# Learned estimates of DFT results for possibly hypothetical materials (not first-principles results)

ML-r²SCAN+rVV10 run on a-S₀.₄₄Se₀.₃₆Nb₀.₂ (remark: a learned potential made the glass) finished: E_form = -0.45 eV/atom
ML-r²SCAN+rVV10 run on a-Hf₀.₅₈La₀.₃₉Al₀.₀₃O₁.₇₉ (remark: a learned potential made the glass) finished: E_form = -3.75 eV/atom
ML-r²SCAN+rVV10 run on a-BLaOx (B:La = 82:18) (remark: a learned potential made the glass) finished: E_form = -2.82 eV/atom
ML-r²SCAN+rVV10 run on a-As₂₂Li₇₈ (remark: a learned potential made the glass) finished: E_form = -0.61 eV/atom
ML-r²SCAN+rVV10 run on a-Zr₀.₆₃Al₀.₃₁Hf₀.₀₆O₁.₈₅ (remark: a learned potential made the glass) finished: E_form = -3.55 eV/atom
ML-r²SCAN+rVV10 run on a-H₀.₄₂Ti₀.₃₄Cu₀.₁₂O₀.₁₂ (mass density 1.978 g cm⁻³) (remark: a learned potential made the glass) finished: E_form = -0.81 eV/atom
ML-r²SCAN+rVV10 run on a-Zn₀.₇₃Zr₀.₁₉Ge₀.₀₈O₁.₂₇ (remark: a learned potential made the glass) finished: E_form = -2.08 eV/atom
ML-DFT-r2SCAN run on amorphous Mo₀.₅₅P₀.₂₃Co₀.₂₂ alloy (remark: a learned potential made the glass) finished: E_form = -0.12 eV/atom
ML-DFT-r2SCAN run on amorphous Fe₀.₆₅Ti₀.₁₈B₀.₁₃C₀.₀₄ alloy (remark: a learned potential made the glass) finished: E_form = -0.01 eV/atom
ML-r²SCAN+rVV10 run on amorphous Si72Cu18Al10 oxide (remark: a learned potential made the glass) finished: E_form = -2.78 eV/atom
ML-r²SCAN+rVV10 run on a-Ge₀.₅₁Se₀.₃₄Te₀.₁₅ (remark: a learned potential made the glass) finished: E_form = -0.05 eV/atom
ML-r²SCAN+rVV10 run on amorphous Si66Co28Hf6 oxynitride with 19% N (remark: a learned potential made the glass) finished: E_form = -2.38 eV/atom
ML-r²SCAN+rVV10 run on a-NH (atomic ratio N:H = 68:32, mass density 1.728 g cm⁻³) (remark: a learned potential made the glass) finished: E_form = -0.10 eV/atom
ML-r²SCAN+rVV10 run on amorphous Hf oxynitride with 59% N (remark: a learned potential made the glass) finished: E_form = -2.51 eV/atom
ML-r²SCAN+rVV10 run on amorphous zirconium hafnium oxide (Zr₀.₉₆Hf₀.₀₄O₂) (remark: a learned potential made the glass) finished: E_form = -3.67 eV/atom
ML-r²SCAN+rVV10 run on a-Ge₀.₄₇Sr₀.₃₅Ti₀.₁₈O₁.₆₅ (remark: a learned potential made the glass) finished: E_form = -2.57 eV/atom